Properties predicted by machine learning for real and hypothetical materials

InRb<sub>2</sub>HCl<sub>6</sub> (space group No. 8) | ML-HSE | predicted band-gap energy: 4.7 eV